Q: What does ML-r2SCAN give for Ti6CSb2 [I4/mmm, tetragonal]?
A: The volume is 16.4 Å³ per atom.

Task: estimate the ML-r2SCAN result for H3Sr5Ge4Ta4O24 [R-3m, rhombohedral].
Answer: volume 11.5 Å³ per atom